Values estimated by a neural network for real and hypothetical materials.

Ca6Ge2Al (space group No. 12)
functional: ML-r2SCAN
solar absorptance of an opaque sample: 51 %

VZr2Pd (space group No. 40)
functional: ML-r2SCAN
solar absorptance of an opaque sample: 35 %

YZr5Co6 (space group No. 71)
functional: ML-r2SCAN
solar absorptance of an opaque sample: 49 %

BaCa2Be8Ag3Pd10 (space group No. 25)
functional: ML-r2SCAN
solar absorptance of an opaque sample: 37 %

AgAu2SiTi4 (space group No. 38)
functional: ML-r2SCAN+rVV10
solar absorptance of an opaque sample: 43 %

Hf5IrSn2 (space group P-4m2)
functional: ML-r2SCAN
solar absorptance of an opaque sample: 44 %

Ba3Al (space group P4/mmm)
functional: ML-r2SCAN
solar absorptance of an opaque sample: 45 %

LaNi6Ge4 (space group No. 187)
functional: ML-r2SCAN
solar absorptance of an opaque sample: 45 %

Ho2Pt4RuSb3 (space group No. 115)
functional: ML-r2SCAN
solar absorptance of an opaque sample: 47 %

Sr3Pt4Cd7 (space group C2/m)
functional: ML-r2SCAN
solar absorptance of an opaque sample: 34 %

Sr2In5Si3 (space group P-4m2)
functional: ML-r2SCAN
solar absorptance of an opaque sample: 37 %

ordered HgSe0.75S0.25 (space group No. 115)
functional: ML-r2SCAN+rVV10
solar absorptance of an opaque sample: 70 %

Ru3Ga4 (space group No. 166)
functional: ML-r2SCAN
solar absorptance of an opaque sample: 42 %

Sc4ZnCu5 (space group P4/mmm)
functional: ML-r2SCAN
solar absorptance of an opaque sample: 39 %

Zr3Pt3Ga2Al (space group Amm2)
functional: ML-r2SCAN
solar absorptance of an opaque sample: 46 %

Mn7GaBi2 (space group No. 139)
functional: ML-r2SCAN
solar absorptance of an opaque sample: 45 %

Ru2AgGa (space group No. 225)
functional: ML-r2SCAN
solar absorptance of an opaque sample: 36 %

InCo5 (space group Cmmm)
functional: ML-r2SCAN
solar absorptance of an opaque sample: 33 %

Hf4TiPN2 (space group P-6m2)
functional: ML-r2SCAN
solar absorptance of an opaque sample: 45 %

Al4RhGe (space group C2/c)
functional: ML-r2SCAN
solar absorptance of an opaque sample: 40 %

CaZrMg17 (space group No. 151)
functional: ML-r2SCAN
solar absorptance of an opaque sample: 21 %

Sc2Ni5AsP2Au (space group P4/mmm)
functional: ML-r2SCAN
solar absorptance of an opaque sample: 45 %

Y3Co4P4 (space group No. 71)
functional: ML-r2SCAN
solar absorptance of an opaque sample: 51 %

Cr2Ru5Au (space group No. 55)
functional: ML-r2SCAN
solar absorptance of an opaque sample: 29 %

Ca5CdPb3 (space group No. 193)
functional: ML-r2SCAN
solar absorptance of an opaque sample: 46 %

La2Nb3SiGe3Pd5 (space group No. 15)
functional: ML-r2SCAN
solar absorptance of an opaque sample: 47 %

YNiZnMg (space group F-43m)
functional: ML-r2SCAN
solar absorptance of an opaque sample: 34 %

YRh2NdGe (space group P4/nmm)
functional: ML-r2SCAN
solar absorptance of an opaque sample: 46 %

KHf2S4 (space group No. 59)
functional: ML-r2SCAN
solar absorptance of an opaque sample: 72 %

Zr2TaC2 (space group No. 12)
functional: ML-r2SCAN
solar absorptance of an opaque sample: 50 %

BaNIrIn2 (space group P4/mmm)
functional: ML-r2SCAN
solar absorptance of an opaque sample: 51 %

CaFe2C2 (space group No. 139)
functional: ML-r2SCAN
solar absorptance of an opaque sample: 52 %